Surrogate-model predictions

Crystal, Method, Remark, Work of separation [J/m^2]
Mo3Si(111)/NaYS2(0001) stack, ML-predicted r2SCAN+rVV10, this method failed a lab check: work of separation, 1.16
C2/c Ta6S(10-1) on I4/mmm TiGa3(112), ML-predicted r2SCAN+rVV10, -, 3.23
Cr5B3(001)/PbSb2O6(10-12) stack, ML-predicted r2SCAN+rVV10, this method failed a lab check: work of separation, 3.78
BaTe2(112)/MgCN2(01-12) stack, ML-predicted r2SCAN+rVV10, -, 0.46